According to ML-r2SCAN, AlBa₂O₆Ru (Fm3̄m, No. 225) has a shear modulus of 106 GPa.

At the ML-r2SCAN level, the (010) surface of LiMg2In2AsS7 (Cm) shows an ionization potential of 5.83 eV.

At the ML-r2SCAN+U level, Ba₃MnO₇Ru (R3̄c, No. 167) (300 K) shows an isotopically pure lattice thermal conductivity of 3.02 W/(m K).

According to ML-r2SCAN, a-SiMgOxNy (Si:Mg = 83:17, O:N = 62:38) (remark: a learned potential made the glass) has a formation energy of -2.12 eV/atom.